# Estimates from a network trained on simulations for known or invented materials (not simulated directly)

Task: estimate the ML-r2SCAN result for Co4PdPt [#141].
Answer: longitudinal sound speed 5.14 km/s

Task: estimate the ML-r²SCAN+rVV10 result for As2Ba4Se [#141].
Answer: longitudinal sound speed 3.03 km/s